# Neural-network predictions for known or invented materials (not calculations)

According to ML-r²SCAN, Ti31P7PtC7N (C2/m) has a G of 99 GPa.